Estimates for ideal, clean interfaces

tetragonal MoSi2(101) on orthorhombic PtSi(100) by ML-estimated r²SCAN+rVV10 -> work of separation 3.18 J m-2
orthorhombic ScSi(010) on tetragonal Ba2ZnN2(101) by ML-estimated r²SCAN+rVV10 (remark: this method failed a lab check: work of separation) -> work of separation 1.31 J m-2